Estimated by a model fitted to DFT

{"compound": "α-Al2O3", "space_group": "R-3c", "system": "P-on-O substitution paired with a single Te atom replacing O at nearest-neighbour distance", "method": "ML-estimated HSE06", "remark": "shallow levels aren't counted", "+5/+3 level relative to the VBM [eV]": 0.95}